Machine-learning estimates, not calculations

Q: What does surrogate HSE06 give for interstitial K with charge +1 in Ge (diamond-cubic)?
A: The rate-limiting migration barrier is 1.36 eV.

Task: estimate the ML-predicted HSE06 result for a complex of substitutional Na on the Si sublattice and an extra, interstitial C atom in 4H-SiC (P63mc).
Answer: fixed-charge binding energy for Na_Si(0) + C_i(+2) → Na_Si–C_i(+2) 2.79 eV

Task: estimate the surrogate HSE06 result for S substituting for O with W at a site normally held by Hf as its nearest neighbour in HfZrO4 (Pc) (an ordered alloy).
Answer: reaction energy gain for S_O(0) + W_Hf(-4) → S_O–W_Hf(-4) 1.18 eV

Q: What does surrogate HSE06 give for C on the B sublattice paired with Ge occupying one B site at nearest-neighbour distance in bulk hexagonal BN?
A: The stabilization energy of the pair in C_B(0) + Ge_B(-1) → C_B–Ge_B(-1) is 0.44 eV.